Approximate values from a learned model for real and hypothetical materials (not calculations).

ML-r2SCAN gives monoclinic F1 O3 Rb1 S1 [P21/c, No. 14] an ionic part of the relative permittivity of 2.75. ML-r2SCAN+U gives cubic Ce1 Cs2 F6 Na1 [Fm-3m, No. 225] a magnetic moment of 0.102 μB/atom.